Estimated by a model fitted to DFT

ML-estimated HSE06 gives the H interstitial immediately neighbouring interstitial S in bulk 2H-MoS2 a pair binding energy at total charge 0 of 1.03 eV. estimated r2SCAN gives the +2 state of interstitial Ag atoms in GeO2 (α-quartz) a hopping barrier for long-range diffusion of 0.26 eV. surrogate HSE06 gives a nearest-neighbor pair of a N interstitial and Ca replacing an Al atom in wurtzite AlN in P63mc (remark: shallow levels aren't counted) a position of the +1/0 level above the VBM of 1.22 eV. ML-HSE06 predicts that a complex of calcium at a silicon site and gallium substituting for nitrogen in β-Si3N4 in P63/m has a binding energy (positive if they attract) (Ca_Si(+1) + Ga_N(+2) → Ca_Si–Ga_N(+3)) of 4.89 eV. surrogate HSE06 gives a complex of P on the Al sublattice and the Li-on-Al substitution at nearest-neighbour separation in θ-Al2O3 in C2/m a binding energy of the pair in charge state 0 of 2.32 eV. ML-HSE06 gives a nearest-neighbor pair of a Ni atom at an interstitial site and a F interstitial in wurtzite GaN a Fermi-level-dependent binding energy at the valence band's top of -0.08 eV. ML-HSE06 gives the La_Be-O_Be pair in wurtzite BeO in P63mc a pair binding energy (La_Be(-1) + O_Be(-3) → La_Be–O_Be(-4)) of 3.81 eV. ML-HSE06 gives one Ta atom in place of a host Hf atom next to an interstitial Cu atom in monoclinic HfO2 (remark: shallow levels aren't counted) a transition level above valence band (0/-1) of 4.84 eV. surrogate r2SCAN gives interstitially diffusing Nb carrying total charge +1 in bixbyite Sc2O3 a kinetic barrier to long-range diffusion of 2.15 eV. surrogate r2SCAN predicts that W on interstitial sites with charge +4 in LiTaO3 (rhombohedral) has a diffusion barrier of 3.1 eV. surrogate r2SCAN gives interstitial F diffusion in Au in Fm-3m (fcc) a long-range migration barrier of 0.41 eV. estimated HSE06 gives substitutional W on the Ga sublattice next to the Ga vacancy in β-Ga2O3 (remark: shallow levels aren't counted) a +2/+1 ionization level above the VBM of 1.2 eV. ML-estimated HSE06 gives a complex of the Na_La substitutional defect and the Cl_i defect at nearest-neighbour separation in hexagonal La2O3 a binding energy of the complex formed via Na_La(-2) + Cl_i(+1) → Na_La–Cl_i(-1) of 0.95 eV. ML-HSE06 gives Cd occupying one Zn site and the Si-on-Zn substitution on neighbouring sites in wurtzite ZnO a binding energy (positive if they attract) (Cd_Zn(0) + Si_Zn(+2) → Cd_Zn–Si_Zn(+2)) of 0.16 eV. ML-HSE06 predicts that one Li atom in place of a host Si atom and the Mg_Si substitutional defect on neighbouring sites in 4H-SiC has an energy released by the reaction Li_Si(-2) + Mg_Si(-2) → Li_Si–Mg_Si(-4) of -1.42 eV. ML-predicted HSE06 predicts that the Cd_B substitutional defect immediately neighbouring H at an interstitial site in cubic BAs (remark: shallow levels aren't counted) has a transition level above valence band (0/-2) of 1.62 eV. ML-estimated HSE06 gives a complex of the Y-on-Zr substitution and As occupying one O site at nearest-neighbour separation in monoclinic ZrO2 in P21/c (remark: shallow levels aren't counted) a +6/+4 level, VBM-referenced of 1.06 eV. surrogate HSE06 gives interstitial Fe next to interstitial Li in diamond-cubic Ge (remark: shallow levels aren't counted) a +2/+1 level, VBM-referenced of 0.18 eV. ML-predicted HSE06 gives palladium on the silicon site beside substitutional aluminum on the silicon sublattice in diamond cubic Si (remark: shallow levels aren't counted) a transition level for +1/0 relative to the VBM of 0.38 eV. estimated HSE06 gives the W_In substitutional defect paired with Ti occupying one Ga site at nearest-neighbour distance in InGaZnO4 in P2/m (an ordered alloy) (remark: shallow levels aren't counted) a +4/+3 level, VBM-referenced of 1.83 eV. estimated HSE06 predicts that Mn at a site normally held by In with a single Ga atom replacing P as its nearest neighbour in zinc-blende InP has a neutral-state association energy of 1.2 eV. surrogate HSE06 gives a complex of Mo replacing a Ga atom and a Te atom occupying a P site in zinc-blende GaP in F-43m a binding energy for Mo_Ga(-1) + Te_P(+1) → Mo_Ga–Te_P(0) of 0.82 eV. surrogate HSE06 predicts that one P atom in place of a host Zr atom as a nearest neighbour of the Zn_Zr substitutional defect in Hf0.5Zr0.5O2 in hafnia's polar orthorhombic form, with Hf and Zr in alternate (001) planes has a binding energy (positive if they attract) (between neutral defects) of 4.41 eV. ML-r2SCAN predicts that Cd migration by the interstitial mechanism in Si2N2O in Cmc21 (orthorhombic, charge +2) has a rate-limiting migration barrier of 0.76 eV. estimated HSE06 gives a nearest-neighbor pair of a Zn_Ga substitution and Ti substituting for Ga in CuAu-I ordered InGaAs2 in P-4m2 (an ordered alloy) a Fermi-level-dependent binding energy at the conduction band's bottom of 0.28 eV. ML-HSE06 gives the As_O-K_i pair in quartz (SiO2) in P3221 a pair binding energy (As_O(+2) + K_i(+1) → As_O–K_i(+3)) of -0.69 eV. estimated r2SCAN gives interstitially diffusing Co in the +1 charge state in CdTe in F-43m (zinc-blende) a migration enthalpy of 0.44 eV. estimated HSE06 predicts that Zr on Y's site next to interstitial Co in cubic Y2O3 in Ia-3 (remark: shallow levels aren't counted) has a transition level below conduction band (+3/+2) of 3.62 eV. surrogate r2SCAN predicts that the P_Ni–V_Ni complex in fcc Ni has a migration energy of 1.19 eV. estimated r2SCAN gives the -3 state of Zn-site Cu with an adjacent Zn vacancy in zinc-blende ZnTe a diffusion barrier of 1.3 eV. ML-estimated HSE06 predicts that the Nb_La-Si_Al complex in rhombohedral LaAlO3 (remark: shallow levels aren't counted) has a position of the +3/+2 level above the VBM of 3.03 eV. estimated HSE06 predicts that Ti on the C sublattice directly beside a vacancy left by a missing C atom in diamond (remark: shallow levels aren't counted) has a E_C − ε(0/-1) of 3.21 eV.